Estimates for ideal, clean interfaces

With ML-predicted r²SCAN+rVV10, we obtain for the TiSi-ended Mn5Si3-structured Ti$_5$Si$_3$(10−11)/Y(0001) interface (remark: this method has passed no lab check, and failed one on pairs that react) an interfacial work of separation of 2.89 J/m2.

Calculations on TiTc(100)/TaC(100) with ML-predicted r²SCAN+rVV10 yield an interfacial work of separation of 5.84 J/m2.

With ML-predicted r²SCAN+rVV10, we obtain for F-43m InSb(110) on I4/mmm Sr2TiO4(001) an interfacial work of separation of 0.43 J/m2.

Calculations on InGaAs$_2$(100) [zincblende (110)]/SiO$_2$(100) [I-42d] with ML-predicted r²SCAN+rVV10 yield an interfacial work of separation of 1.09 J/m2.

With ML-predicted r²SCAN+rVV10, we obtain for Ti$_2$InN(0001)/BaH$_2$(001) (remark: this method failed a lab check: work of separation) an interfacial work of separation of 1.53 J/m2.

Calculations on the SiO$_2$(110) (rutile type)/Sb(0001) interface with ML-predicted r²SCAN+rVV10 (remark: this method failed a lab check: a work of adhesion's change between two substrates) yield an interfacial work of separation of 0.34 J/m2.

Calculations on Ga(001)/AlTaO$_4$(001) with ML-predicted r²SCAN+rVV10 (remark: this method failed a lab check: work of separation) yield an interfacial work of separation of 0.46 J/m2.

With ML-predicted r²SCAN+rVV10, we obtain for CaMg$_2$Bi$_2$(0001)/NaBr(110) an interfacial work of separation of 0.42 J/m2.